# ML estimates for possibly hypothetical materials (not calculations)

1. La3PdNi (C2/m): ML-r²SCAN unscreened plasma frequency 2.39 eV
2. MgBeSe₂ (I-42d, #122), Sm at the Mg position, in the growth environment that most promotes this defect: ML-r²SCAN with HSE06 band edges (remark: further charges may be stable) formation energy ΔE_f with the Fermi level at the center of the bandgap 1.37 eV
3. Ta₀.₆Zn₀.₄O₁.₆₃N₀.₁₈/4H-SiC interface: ML-r²SCAN with hybrid band edges (remark: a learned potential made the glass; this method failed a lab check) conduction band offset (Ta₀.₆Zn₀.₄O₁.₆₃N₀.₁₈ minus 4H-SiC) 0.22 eV
4. (21-30)-oriented Zr₃Ir₃SiB₂ surface (P-62m, #189): ML-r²SCAN WF 3.86 eV
5. C₁₀H₈N₂O₄Zn (P-1, #2): ML-r²SCAN+rVV10 estimated bandgap 3.20 eV
6. SmAc₃Ba₄O₁₀ (P1, #1): ML-r²SCAN low-frequency dielectric constant 26.8
7. Fe₃In₂Si₃ (P-1, #2): ML-r²SCAN estimated bandgap 0.00 eV
8. ScIn₃/Ga₂AsP(001) stack: ML-r²SCAN with HSE06 band edges (remark: this method failed a lab check) Schottky barrier height for electrons 0.74 eV